# Estimates from a network trained on simulations for known or invented materials

Q: What does ML-r²SCAN, averaged at 300 K, over all directions give for MgSrS$_2$ (R$\bar{3}$m)?
A: The mean hole mass is 0.9 mₑ.

Task: estimate the ML-DFT (r2SCAN) result for Na$_3$WO$_4$Br (P4/nmm).
Answer: hole mass 7 m_e

Task: estimate the ML-r²SCAN+rVV10 result for SnTiO3 (R-3).
Answer: hole mass 0.5 m_e

Task: estimate the ML-DFT (r2SCAN) result for RbH$_4$AuO$_5$F$_2$ (Cmc2$_1$).
Answer: hole mass 11 m_e

Task: estimate the ML-r²SCAN+rVV10 result for Tl$_3$CeU$_2$S$_6$ (C2/m).
Answer: hole mass 10 m_e

Q: What does ML-DFT (r2SCAN) give for KNiAlH$_6$ (P312)?
A: The hole mass is 1.3 m_e.

Task: estimate the ML-DFT (r2SCAN) result for Ag$_3$Sn$_2$Ge$_3$P$_6$ (I$\bar{4}$3m).
Answer: hole mass 0.5 m_e

Q: What does ML-DFT (r2SCAN) give for NaLi2LaP2 (P-3m1)?
A: The hole mass is 0.5 m_e.

Q: What does ML-r²SCAN+rVV10 give for Cs$_3$AcBi$_2$Se$_6$ (C2/m)?
A: The hole mass is 1.7 m_e.

Q: What does ML-r²SCAN+rVV10 give for Ca$_2$HfTe$_4$ (Pbam)?
A: The hole mass is 0.4 m_e.

Task: estimate the ML-r²SCAN+rVV10 result for AgC$_3$As$_3$H$_4$Cl (P$\bar{1}$).
Answer: hole mass 2.0 m_e

Q: What does ML-r²SCAN+rVV10, without spin-orbit coupling, averaged at 300 K, over all directions give for Zn<sub>2</sub>CuLuTe<sub>4</sub> (R3m)?
A: The mean hole mass is 0.4 mₑ.

Task: estimate the ML-r²SCAN+rVV10 result for C$_{14}$H$_{11}$N$_2$NdO$_{11}$ (I$\bar{4}$m2).
Answer: hole mass 8 m_e

Task: estimate the ML-r²SCAN+rVV10 result for C8H13NO2 (P21).
Answer: hole mass 10 m_e

Task: estimate the ML-r²SCAN+rVV10 result for Ba$_2$SnTe$_2$S$_2$ (P2$_1$/m).
Answer: hole mass 0.6 m_e

Task: estimate the ML-r²SCAN+U result for Ca2La3Fe3Ti2O15 (Cmmm).
Answer: hole mass 1.5 m_e

Q: What does ML-DFT (r2SCAN) give for Rb$_2$Hf(AsO$_4$)$_2$ (P$\bar{3}$)?
A: The hole mass is 16 m_e.

Task: estimate the ML-DFT (r2SCAN) result for Na$_3$P$_6$N$_{11}$ (P4$_1$32).
Answer: hole mass 3 m_e

Q: What does ML-r²SCAN+rVV10 give for C$_6$H$_4$O$_2$N$_2$ (P$\bar{1}$)?
A: The hole mass is 4 m_e.

Q: What does ML-r²SCAN+rVV10 give for KAuPTe$_2$S (C222$_1$)?
A: The hole mass is 0.8 m_e.

Task: estimate the ML-r²SCAN+rVV10 result for B$_{13}$H$_7$ClN$_2$O$_2$ (P$\bar{1}$).
Answer: hole mass 8 m_e

Q: What does ML-r²SCAN+rVV10 give for GeAgCoCl$_5$ (C2/c)?
A: The hole mass is 2.2 m_e.

Task: estimate the ML-r²SCAN+rVV10 result for Sr$_5$MgO$_6$ (C2/m).
Answer: hole mass 1.9 m_e

Task: estimate the ML-r²SCAN+rVV10 result for Ca$_2$MnAg$_4$S$_5$ (P3m1).
Answer: hole mass 1.3 m_e